ScNiPt4Ru2 (P4/mmm) / ML-r²SCAN (remark: probably metallic, and in good metals electrons carry most of the heat) / minimum lattice thermal conductivity 0.93 W/(m K)
K2C3Cl2F6 (P21/c) / ML-r²SCAN+U / minimum lattice thermal conductivity 0.516 W/(m K)
ZrMnC₆Cl₄O₁₆ (R-3c, No. 167) / ML-r²SCAN / minimum lattice thermal conductivity 0.769 W/(m K)
PdHf₃ (Pm-3m, No. 221) / ML-r²SCAN (remark: probably metallic, and in good metals electrons carry most of the heat) / minimum lattice thermal conductivity 0.568 W/(m K)